These calculated values have been blurred a little, so none is exact

approximate HSE06 predicts that a W atom occupying a Hf site beside substitutional La on the Hf sublattice in HfZrO4 (Pc) (an ordered alloy) (remark: some electrons of La_Hf–W_Hf(-4) may be the host's own) has a -2/-4 thermodynamic level (from VBM) of 5.02 eV. approximate HSE06 gives the first-neighbour pair formed by a single Al atom replacing Ga and the Be-on-Ga substitution in wurtzite GaN a binding energy with pair and constituents neutral of 0.07 eV. approximate HSE06 predicts that F on O's site next to Nb on Hf's site in monoclinic HfO2 (P21/c) has a neutral complex dissociation energy of 1.41 eV. approximate HSE06 predicts that Pd substituting for Si immediately neighbouring the H_i defect in diamond cubic Si has a ε(+1/0) − E_V of 0.26 eV. approximate r2SCAN gives interstitial manganese diffusion in Al2O3 (R-3c) (corundum, charge +3, unpaired electrons: 2) (remark: If the spin changes on the way, to 4 unpaired electrons, the barrier in r2SCAN could be as low as 2.45 eV; In HSE06 the form with 4 unpaired electrons is 0.11 eV lower, and its own barrier is 2.27 eV) a diffusion barrier (in all three dimensions) of 4.07 eV. approximate HSE06 gives the P_Si-V_C pair in 3C-SiC an association energy for P_Si(+1) + v_C(0) + e⁻ → P_Si–v_C(0) of 1.17 eV. approximate HSE06 predicts that nitrogen replacing an oxygen atom next to a vacancy on the lanthanum site in hexagonal La2O3 has a ε(-3/-4) referenced to the valence band edge of 3 eV. approximate HSE06 predicts that Cl at a site normally held by O as a nearest neighbour of a single Ge atom replacing Zr in baddeleyite (ZrO2) has a transition level above valence band (+1/-1) of 3.96 eV.